{"compound": "C11H11IN2O2", "space_group": "No. 2", "system": "at 300 K", "method": "ML-DFT (r2SCAN)", "isotopically pure lattice thermal conductivity [W/(m K)]": 1.42}